Rough figures, taken from calculations and perturbed at random

4H-SiC, substitutional Sc on the Si site directly beside one C atom in an interstitial position; approximate HSE06; fixed-charge binding energy for Sc_Si(-1) + C_i(+2) → Sc_Si–C_i(+1): 1.39 eV
silicon, B substituting for Si and an interstitial Mn atom side by side; approximate HSE06; binding energy for B_Si(-1) + Mn_i(+2) → B_Si–Mn_i(+1): 0.75 eV
anatase TiO2, N at a site normally held by O with an interstitial H atom as its nearest neighbour; approximate HSE06 (remark: the host may rearrange around N_O–H_i(+8); N_O–H_i(+8) may not be converged; the host may rearrange around N_O(+7); N_O(+7) may not be converged); binding energy for N_O(+7) + H_i(+1) → N_O–H_i(+8): -0.79 eV
monoclinic HfO2 (P21/c), Nb_Hf substitutional defect next to one Sn atom in place of a host Hf atom; approximate HSE06; energy gain upon Nb_Hf(0) + Sn_Hf(-2) → Nb_Hf–Sn_Hf(-2): 0.45 eV
hexagonal La2O3, Ge_La substitution next to substitutional Si on the La sublattice; approximate HSE06 (remark: some electrons of Ge_La–Si_La(-4) may be the host's own; Ge_La–Si_La(-4) may not be converged; the host may rearrange around Ge_La–Si_La(-4)); energy released by the reaction Ge_La(-3) + Si_La(-1) → Ge_La–Si_La(-4): -0.38 eV
AlAs, Se_As with a neighbouring V_As [+2], zinc-blende; approximate HSE06 (remark: The guest and the vacancy have formal charges of one sign, so they may repel, and be kept together only by the definition); hopping barrier for long-range diffusion (in all three dimensions): 3.05 eV
monoclinic ZrO2, C in place of one O atom paired with Cl in place of one O atom; approximate HSE06 (remark: a level of C_O–Cl_O may be missing); fixed-charge binding energy (q = +4): -0.39 eV
zinc-blende GaAs, first-neighbour pair formed by the Ga_As substitutional defect and the B_Ga substitutional defect; approximate HSE06 (remark: B_Ga–Ga_As can rearrange into a lower defect); binding energy (positive if they attract) (between neutral defects): 0.27 eV
HfSiO4 (I41/amd), substitutional F on the O sublattice next to N on the O site; approximate HSE06; ε(+3/+2) measured down from the conduction band edge: 6.27 eV
sapphire (Al2O3), complex of the O vacancy and a vacant O site; approximate HSE06; binding energy (positive if they attract) (v_O(0) + v_O(+1) → v_O–v_O(+1)): 0.45 eV
Sc2O3, +2 state of Zn(i), bixbyite; approximate r2SCAN; diffusion barrier (in all three dimensions): 0.32 eV
diamond, Mg replacing a C atom paired with P substituting for C; approximate HSE06; binding energy for Mg_C(-1) + P_C(+1) → Mg_C–P_C(0): 1.62 eV
zinc-blende CdTe, In on Cd's site next to a vacancy of Cd; approximate HSE06; binding energy, neutral complex from neutral partners: 1.02 eV
cubic BN, substitutional O on the N site as a nearest neighbour of a single Si atom replacing B; approximate HSE06; binding energy for all-neutral constituents: 2.6 eV
β-Si3N4, vacant Si site paired with a single O interstitial at nearest-neighbour distance; approximate HSE06 (remark: v_Si–O_i(+2) can rearrange into a lower defect; v_Si–O_i can rearrange into a lower defect); transition level above valence band (+3/+2): 0.1 eV
2H-WS2 (P63/mmc), Nb_W substitution next to the W vacancy; approximate HSE06; complex binding energy for total charge -1: 0.57 eV